Machine-learning estimates, not calculations

When C on O's site next to a vacancy of O in rutile GeO2 is calculated with ML-HSE06, the binding energy (positive if they attract) (between neutral defects) is 2.2 eV.

When the Nb-on-Hf substitution as a nearest neighbour of the Ti_Hf substitutional defect in monoclinic HfO2 is calculated with ML-estimated HSE06, the pair binding energy at total charge +1 is 0.08 eV.

When an interstitial F atom paired with N substituting for Ge at nearest-neighbour distance in diamond-cubic Ge is calculated with ML-HSE06, the binding energy of the -2 complex is 0.31 eV.

When a complex of substitutional K on the Si site and As occupying one Si site at nearest-neighbour separation in silicon is calculated with ML-predicted HSE06, the binding energy (positive if they attract) (between neutral defects) is 1.8 eV.

We ran ML-HSE06 on a single Ta atom replacing Zr adjacent to one Be atom in an interstitial position in monoclinic ZrO2 and found that its binding energy (positive if they attract) (Ta_Zr(0) + Be_i(-1) → Ta_Zr–Be_i(-1)) is 0.49 eV.

We ran ML-estimated HSE06 on a single Ge atom replacing Si paired with a single Re atom replacing Si at nearest-neighbour distance in orthorhombic Si2N2O and found that its pair binding energy for a Fermi level at the valence band's top is -0.17 eV.

When the 1NN complex of Cd occupying one In site with the Mo-on-In substitution in zinc-blende InP [F-43m] is calculated with ML-predicted HSE06, the binding energy (attraction positive) for Cd_In(-1) + Mo_In(+2) → Cd_In–Mo_In(+1) is 0.59 eV.

We ran estimated HSE06 on Li substituting for Y as a nearest neighbour of F substituting for O in bixbyite Y2O3 and found that its energy lowering upon pairing, F_O(+1) + Li_Y(-1) → F_O–Li_Y(0) is 0.83 eV.

We ran ML-predicted HSE06 on C on Ga's site next to Se on N's site in wurtzite GaN and found that its binding energy (positive if they attract) (C_Ga(+1) + Se_N(+1) + e⁻ → C_Ga–Se_N(+1)) is 1.16 eV.

When a nearest-neighbor pair of interstitial sodium and tellurium on the selenium site in zinc-blende ZnSe is calculated with surrogate HSE06, the energy lowering upon pairing, Te_Se(0) + Na_i(+1) → Te_Se–Na_i(+1) is 0.13 eV.

We ran ML-HSE06 on Ga on C's site next to Zn on C's site in diamond and found that its charge-conserving binding energy for Ga_C(-1) + Zn_C(-1) → Ga_C–Zn_C(-2) is -0.38 eV.

When Sc replacing a Zr atom paired with an O interstitial in HfZrO4 [Pc] (an ordered alloy) is calculated with estimated HSE06, the binding energy (positive if they attract) (Sc_Zr(-1) + O_i(+2) → Sc_Zr–O_i(+1)) is 0.8 eV.

We ran ML-HSE06 on C substituting for P and one K atom in place of a host Ga atom side by side in zinc-blende GaP and found that its binding energy (positive if they attract) (C_P(-1) + K_Ga(0) + h⁺ → C_P–K_Ga(0)) is 1 eV.

When Na on Al's site next to interstitial O in wurtzite AlN is calculated with ML-predicted HSE06, the binding energy for E_F pinned at mid-gap is 0.78 eV.

When a single Nb atom replacing B and the Na interstitial side by side in zinc-blende BAs is calculated with estimated HSE06, the binding energy for Nb_B(+1) + Na_i(+1) → Nb_B–Na_i(+2) is -0.05 eV.

We ran surrogate HSE06 on a single F interstitial directly beside one K atom in an interstitial position in SiGe, ordered as zinc blende (the real alloy is random) and found that its neutral binding energy is 1.69 eV.